Values estimated by a neural network for possibly hypothetical materials:

At the ML-r2SCAN level, La6RuFeCo2 (P21/c) shows an estimated band gap including spin-orbit coupling of 0.00 eV. According to ML-HSE06, BiGa(BO3)2 (R-3) has an estimated band gap including spin-orbit coupling of 4.38 eV.